A fitted model's guesses for known or invented materials

GaN covered by amorphous B₀.₇La₀.₃O₁.₅ / ML-r²SCAN with hybrid band edges (remark: a learned potential made the glass; this method failed a lab check) / band offset CBM(B₀.₇La₀.₃O₁.₅) − CBM(GaN): 3.33 eV
Te₀.₉₄La₀.₀₆OxNy glass (N/(N+O) = 0.73) / ML-r²SCAN with HSE06's shift (remark: a learned potential made the glass; this method failed a lab check) / estimated Tauc band gap: 2.19 eV
tetragonal AgBGeS₄ (I-4), V(S) defect / ML-HSE (remark: further charges may be stable) / (0/−1) defect level above the top of the valence band: 2.07 eV
cubic scandium nickel germanide (ScNi₂Ge) (Fm-3m), (110)-oriented surface / ML-r²SCAN / work function Φ: 3.62 eV
tetragonal CoZnBa₄ intermetallic (P4/nbm) / ML-r²SCAN / shear modulus: 7.0 GPa
MoCaO4 (P3121) / ML-r²SCAN+U / compression modulus: 42.3 GPa
Rb3PaS8 (I-42m), interstitial S / ML-r²SCAN+rVV10 with HSE06 band edges (remark: further charges may be stable) / (+1/0) defect level above the top of the valence band: 0.35 eV
Si₀.₅₉Ta₀.₄₁OxNy glass (N/(N+O) = 0.26) / ML-r²SCAN (remark: a learned potential made the glass) / formation energy: -2.34 eV per atom